## 1L-MoS2 in contact with TaN(100)
ML-r2SCAN+rVV10 results
unrelaxed separation energy per unit area: 1.63 J m⁻²